compound, space group, theory, transport spin polarization [%]
La12Ga5Cu, Immm, ML-r2SCAN, 4
Fe2RuSiSn2, P21, ML-r2SCAN, 37
CaInIrO6, P312, ML-r2SCAN, 100
Co6NiRh, P-6m2, ML-r2SCAN, 55
Ca20Ir3Pd2Rh35, P21/m, ML-r2SCAN, 5
Co3Cu4Zr2, Fmmm, ML-r2SCAN, 29
Mn31NiSiTi4, P4/mmm, ML-r2SCAN, 1
La6Y6Fe4PdPt, R3m, ML-r2SCAN, 15
BaCoPuS3, Cmcm, ML-r2SCAN, 100
As12Ir8La2Ru30Y3, P-6m2, ML-r2SCAN, 8
Ca17Fe7La7Ni2Y7, Cmmm, ML-r2SCAN, 7
Co2InNi, Fm-3m, ML-r2SCAN, 76
InIrSn, P42/mmc, ML-r2SCAN, 12
InSc2Fe, P4/mmm, ML-r2SCAN, 45
Rh2VZn, R-3m, ML-r2SCAN, 21
Ga2GeNi9, P4/mmm, ML-r2SCAN, 13